Estimates for ideal, clean interfaces

Formula & Theory & Remark & Work of separation [J/m²] \\
\hline
Cu$_3$Sn(100) [Pmmn]/MgAl$_2$O$_4$(111) [Fd$\bar{3}$m] & ML-estimated r2SCAN+rVV10 & this method failed a lab check: work of separation & 1.87 \\
P63/mmc Be(0001) on Pnma PtGe(101) & ML-estimated r2SCAN+rVV10 & - & 2.71 \\
PtIn$_2$(110) [Fm$\bar{3}$m]/HgF$_2$(110) [Fm$\bar{3}$m] & ML-estimated r2SCAN+rVV10 & this method failed a lab check: work of separation & 2.17 \\
KNO$_3$(11$\bar{2}$0) [R3m]/RuAl$_2$(001) [Fddd] & ML-estimated r2SCAN+rVV10 & - & 0.75 \\
TaTe$_2$(20$\bar{1}$) [C2/m]/ScPt(110) [Pm$\bar{3}$m] & ML-estimated r2SCAN+rVV10 & - & 1.3 \\
Pt(001) on Nb2C(0001) (anti-CdI2 structure) & ML-estimated r2SCAN+rVV10 & this method has passed no lab check, and failed one on pairs that react & 6.56 \\
TiTc(100) [Pm$\bar{3}$m]/TaMoN(001) [P4/nmm] & ML-estimated r2SCAN+rVV10 & - & 4.93 \\
P-6m2 TaN(11-20) on Pnma YAlO3(110) & ML-estimated r2SCAN+rVV10 & this method failed a lab check: work of separation & 2.1 \\
Tm(10$\bar{1}$0) [P6$_3$/mmc]/Pt(100) [Fm$\bar{3}$m] & ML-estimated r2SCAN+rVV10 & - & 5.61 \\
Na(100) [Im$\bar{3}$m]/V$_8$N(110) [P4$_2$/mnm] & ML-estimated r2SCAN+rVV10 & - & 1.24 \\
P42/n Nb3Si(100) on Fm-3m ScS(100) & ML-estimated r2SCAN+rVV10 & - & 2.15 \\
NaNO$_3$(10$\bar{1}$4) [R$\bar{3}$c]/AlN(10$\bar{1}$0) [P6$_3$mc] & ML-estimated r2SCAN+rVV10 & - & 1.19 \\
Fe(110) [Im$\bar{3}$m]/AlP(100) [F$\bar{4}$3m] & ML-estimated r2SCAN+rVV10 & this method failed a lab check: work of separation & 2.46 \\
HfS$_3$(001) [P2$_1$/m]/Ba$_2$ZnSb$_2$(110) [Ibam] & ML-estimated r2SCAN+rVV10 & - & 0.42 \\
Nb$_2$Se(001) [C2/m]/Ca$_4$Bi$_2$O(001) [I4/mmm] & ML-estimated r2SCAN+rVV10 & this method failed a lab check: work of separation & 0.71 \\
CuZn(110) on BaSO4(100) (baryte structure) & ML-estimated r2SCAN+rVV10 & this method failed a lab check: a work of adhesion's change between two substrates & 0.51 \\
PdCu$_3$(100) [Pm$\bar{3}$m]/Ru(10$\bar{1}$1) [P6$_3$/mmc] & ML-estimated r2SCAN+rVV10 & - & 4.39 \\
SrGa$_2$Te$_4$(110) [Cccm]/Pb$_3$O$_4$(110) [Pbam] & ML-estimated r2SCAN+rVV10 & - & 0.59 \\
P6/mmm NdGa2(0001) on P63/mmc V2AlC(0001) & ML-estimated r2SCAN+rVV10 & - & 3.63 \\
Zr$_2$Se(100) [Pnnm]/Nb$_3$Pt(110) [Pm$\bar{3}$n] & ML-estimated r2SCAN+rVV10 & - & 2.71 \\
P63/mmc LiNbO2(0001) on Immm CsS(011) & ML-estimated r2SCAN+rVV10 & - & 0.69 \\
Zr$_5$Te$_6$(10$\bar{1}$1) [P$\bar{3}$m1]/VB(010) [Cmcm] & ML-estimated r2SCAN+rVV10 & - & 2.33 \\
La(0001) [P6$_3$/mmc]/LaTe(100) [Fm$\bar{3}$m] & ML-estimated r2SCAN+rVV10 & - & 1.23 \\
Pm-3m TbHg(111) on Pm-3m LaPd3(111) & ML-estimated r2SCAN+rVV10 & - & 2.37 \\